Machine-learning estimates, not calculations

Q: What does ML-estimated r2SCAN+rVV10 give for P4/nmm LaOCl(001) on Pnma SrHfO3(010)?
A: The work of separation (WoS) is 0.69 J/m^2.

Q: What does ML-estimated r2SCAN+rVV10 give for C2/m NbTe2(10-1) on P42/mnm ZnF2(110) (remark: this method failed a lab check: work of separation)?
A: The work of separation (WoS) is 0.28 J/m^2.

Q: What does ML-estimated r2SCAN+rVV10 give for a cubic erbium antimonide (100)/cubic rubidium germanium iodide (100) stack (remark: this method failed a lab check: work of separation)?
A: The work of separation (WoS) is 0.51 J/m^2.

Q: What does ML-estimated r2SCAN+rVV10 give for a hexagonal zirconium (10-11)/hexagonal pentatitanium trisilicide (10-10) stack?
A: The work of separation (WoS) is 3.98 J/m^2.

Task: estimate the ML-estimated r2SCAN+rVV10 result for a hexagonal potassium phosphide (10-10)/orthorhombic iron diphosphide (010) stack.
Answer: work of separation (WoS) 0.7 J/m^2

Q: What does ML-estimated r2SCAN+rVV10 give for an orthorhombic AlGaN2 (010) [wurtzite (10-10)]/tetragonal magnesium silicon arsenide (100) stack?
A: The work of separation (WoS) is 1.77 J/m^2.

Q: What does ML-estimated r2SCAN+rVV10 give for a fcc silver (110)/hexagonal manganese telluride (0001) stack (remark: this method failed a lab check: work of separation)?
A: The work of separation (WoS) is 0.93 J/m^2.

Q: What does ML-estimated r2SCAN+rVV10 give for a monoclinic magnesium tungstate (110)/cubic barium stannate (110) stack?
A: The work of separation (WoS) is 1.51 J/m^2.

Task: estimate the ML-estimated r2SCAN+rVV10 result for a L12 VIr3 (100)/cubic calcium oxide (100) stack (remark: this method failed a lab check: work of separation).
Answer: work of separation (WoS) 1.42 J/m^2

Task: estimate the ML-estimated r2SCAN+rVV10 result for a pyrite-type copper disulfide (110)/orthorhombic Ru5Si3 (110) stack.
Answer: work of separation (WoS) 2.89 J/m^2

Task: estimate the ML-estimated r2SCAN+rVV10 result for TiAl(101) on ZnTiO3(10−14) (ilmenite structure) (remark: this method failed a lab check: a work of adhesion's change between two substrates).
Answer: interfacial cleavage energy 2.15 J/m^2

Task: estimate the ML-estimated r2SCAN+rVV10 result for a CsCl-type TmTl (110)/C15 YRh2 (111) stack.
Answer: work of separation (WoS) 2.77 J/m^2

Q: What does ML-estimated r2SCAN+rVV10 give for Cmcm ZrSi2(021) on Immm Sr2PdO3(001) (remark: this method failed a lab check: work of separation)?
A: The work of separation (WoS) is 1.27 J/m^2.

Task: estimate the ML-estimated r2SCAN+rVV10 result for Fd-3m ZrW2(100) on Fd-3m Si(111) (remark: this method failed a lab check: work of separation).
Answer: work of separation (WoS) 4.54 J/m^2

Q: What does ML-estimated r2SCAN+rVV10 give for Pm-3m BaMoO3(100) on Pnma LaInO3(100) (remark: this method failed a lab check: work of separation)?
A: The work of separation (WoS) is 1.68 J/m^2.

Q: What does ML-estimated r2SCAN+rVV10 give for a hexagonal PtSn (10-10)/tetragonal Cu2HgGeS4 (001) stack (remark: this method failed a lab check: work of separation)?
A: The work of separation (WoS) is 0.9 J/m^2.